Machine-learning estimates for possibly hypothetical materials.

ML-r2SCAN predicts that a neutral vacancy on the strontium sublattice (V$_{Sr}$) in rhombohedral SrPtZnAl (space group R3m, #160) (in the strontium-rich limit) has a formation energy E$_f$ of 2.79 eV.
ML-RPBE predicts that the (100) surface of Ag2H3C6O4SBr (space group P21/c) has an energy of oxygen adsorption with the revised Perdew–Burke–Ernzerhof (RPBE) functional of 2.49 eV.
ML-r2SCAN gives hexagonal YMnCo$_4$ (space group P$\bar{6}$m2, #187) an estimated band gap of 0.00 eV.
ML-r2SCAN predicts that triclinic TcSb$_4$ (100) (space group P$\bar{1}$, #2) has an E$_{surf}$ of 0.59 J m⁻².
ML-r2SCAN+rVV10 predicts that orthorhombic Rb$_2$LiTaSe$_4$ (001) (space group Fddd, #70) has an E$_{surf}$ of 0.19 J m⁻².
ML-HSE06 gives orthorhombic W$_{17}$Ni$_3$S$_{38}$ (space group Imm2, #44) an estimated band gap of 0.77 eV.
ML-r2SCAN gives triclinic Li$_7$Ti$_9$NbV$_{14}$O$_{47}$ (space group P1, #1) an average linear thermal expansion coefficient at 300 K of 7.5 ×10⁻⁶ K⁻¹.
ML-r2SCAN with hybrid band edges predicts that amorphous Hf2Ga2O7 on monolayer MoSe2 (remark: a learned potential made the glass; this method failed a lab check) has a CBO (barrier for electrons) of 1.07 eV.
ML-r2SCAN predicts that triclinic C$_{12}$H$_{12}$O$_3$ (space group P$\bar{1}$, #2) has an ε$_{inf}$ of 2.96.
ML-r2SCAN predicts that cubic LiScPdGe (space group F$\bar{4}$3m, #216) has an effective mass of electrons of 1.00 m0.
ML-r2SCAN with HSE06 band edges predicts that AlP(001) with a VIr overlayer (remark: this method failed a lab check) has a Schottky barrier Φ$_n$ of 0.70 eV.
ML-HSE06 gives melilite-type Eu$_2$MgSi$_2$O$_7$ an estimated band gap of 2.27 eV.